Estimates for ideal, clean interfaces

Dy (0001)/K₂SiF₆ (111) by estimated r2SCAN+rVV10 (remark: this method failed a lab check: work of separation) -> ideal work of separation 0.5 J/m^2
Cu₂SiSe₃ (010)/Rb₂PtS₂ (013) by estimated r2SCAN+rVV10 -> ideal work of separation 0.7 J/m^2
Fd-3m YIr2(111) on I4/mmm Gd2BiO2(001) by estimated r2SCAN+rVV10 -> ideal work of separation 2.9 J/m^2
PtCoO₂ (011̄2)/Ir (111) by estimated r2SCAN+rVV10 -> ideal work of separation 2.9 J/m^2
YPO₄ (110)/Ca₂SnO₄ (010) by estimated r2SCAN+rVV10 -> ideal work of separation 1 J/m^2
Fm-3m PrH2(111) on I-42d CuGaSe2(110) by estimated r2SCAN+rVV10 (remark: this method failed a lab check: work of separation) -> ideal work of separation 1.2 J/m^2
Fd-3m YPt2(111) on I4/mcm Hf2Si(001) by estimated r2SCAN+rVV10 -> ideal work of separation 4.4 J/m^2
ZrB₂ (112̄0)/Bi₂TeO₆ (110) by estimated r2SCAN+rVV10 (remark: this method failed a lab check: work of separation) -> ideal work of separation 3.8 J/m^2
rhombohedral Ga₂O₃ (101̄1)/PbSe (100) by estimated r2SCAN+rVV10 -> ideal work of separation 0.8 J/m^2
NiAl (110)/KDyS₂ (101̄4) by estimated r2SCAN+rVV10 (remark: this method failed a lab check: work of separation) -> ideal work of separation 0.9 J/m^2
P-43m Cu3NbSe4(100) on F-43m GaAs(100) by estimated r2SCAN+rVV10 -> ideal work of separation 1 J/m^2
Ba₄Sb₂O (101)/Ar (111) by estimated r2SCAN+rVV10 -> ideal work of separation 0.1 J/m^2
AlB2-type YSi₂ (101̄0)/IrP₃ (100) by estimated r2SCAN+rVV10 (remark: this method failed a lab check: work of separation) -> ideal work of separation 2 J/m^2
Ca (001)/B-terminated aluminium diboride-structured ScB₂ (0001) interface by estimated r2SCAN+rVV10 (remark: this method has passed no lab check, and failed one on pairs that react) -> ideal work of separation 3.6 J/m^2
I-42d ZnSnP2(110) on I4/mmm Ba2ZnN2(001) by estimated r2SCAN+rVV10 -> ideal work of separation 1 J/m^2
Co₂MnSn (111)/AlGaAs₂ (100) [zincblende (110)] by estimated r2SCAN+rVV10 (remark: this method failed a lab check: work of separation) -> ideal work of separation 2.8 J/m^2
Pm-3m HfRu(110) on P63/mmc Ti(10-11) by estimated r2SCAN+rVV10 -> ideal work of separation 4.5 J/m^2
TiAl (001)/SrO (100) by estimated r2SCAN+rVV10 (remark: this method failed a lab check: work of separation) -> ideal work of separation 1.3 J/m^2
Zr (101̄1)/RhTe (101̄1) by estimated r2SCAN+rVV10 -> ideal work of separation 4 J/m^2
Pm-3m VRh3(110) on Pm-3n Nb3Pt(110) by estimated r2SCAN+rVV10 -> ideal work of separation 5.8 J/m^2
Sb₂S₃ (100)/SiC₂N₄ (110) by estimated r2SCAN+rVV10 -> ideal work of separation 0.2 J/m^2
HoHg (110)/YPt₂ (111) by estimated r2SCAN+rVV10 -> ideal work of separation 3 J/m^2
Ca₂Sn (001)/Si (100) by estimated r2SCAN+rVV10 -> ideal work of separation 1.8 J/m^2
Mg (101̄0)/AuSn (101̄1) by estimated r2SCAN+rVV10 -> ideal work of separation 1.9 J/m^2